Estimates, from a fitted model

Each compound, then its ML-estimated unit-cell parameter a [Å]
Sn2Ge (P63/mmc) = 4.728
VFe0.855Ba0.095Sb (F-43m, cubic) = 6.88
Pt1.032Nb2.91V0.09S6 (P6_322, hexagonal) = 5.508
AsNb9Se25 (I-4) = 10.68
BiCuOS0.3Se0.7 (P4/nmm, tetragonal) = 3.971
SrTiB2O6 (R-3, rhombohedral) = 4.941
TlAlRh (P-62m) = 7.26
Ru0.99Cu0.01S1.95 (Pa-3, cubic) = 5.696
AlFe3Tm4O12 (R32, rhombohedral) = 7.38
Mn3Ti4SrO12 (Im-3, cubic) = 6.46
Rb2.94K0.06TbBr6 (Fm-3m, cubic) = 11.63
Co7Er3B2 (P6_3/mmc, hexagonal) = 4.630
V0.26Nb1.74SC (P6_3/mmc, hexagonal) = 3.366
Co4Ti3Si6 (P4_2/mbc, tetragonal) = 7.61
W6FeCs (R-3, rhombohedral) = 7.41
Ru2Fe10Sc (I4/mmm, tetragonal) = 7.96
NdB2Au2 (I4/mmm) = 4.035
In1.72As0.26Se0.15S2.85 (P-3m1, trigonal) = 7.13
RuGd (P6_3/mmc, hexagonal) = 3.568
Gd0.07Tb0.93PtCu (P-62m, hexagonal) = 6.96
Cs2MnCrF7 (P3121) = 8.86
Pr2B5F21 (P4_12_12, tetragonal) = 7.80
Zn4Ti12La (Im-3, cubic) = 8.21
RhAlHf (P-62m, hexagonal) = 6.90
Ba1.8Sr0.2LiAlSi2 (P4/nmm, tetragonal) = 4.984
Sc5Ge3 (P6_3/mcm, hexagonal) = 8.05
Ru2Cr2Cs2Ba6O17 (P6_3/mmc, hexagonal) = 6.32
KNCl6 (R-3, rhombohedral) = 8.73
Nb2MnSr3O9 (P-3m1, trigonal) = 5.522
Na2ZrAs2 (P-3m1) = 4.254
TbZr3B (Pm-3m) = 4.475
Cu3Au0.75Pt0.25 (Pm-3m, cubic) = 4.633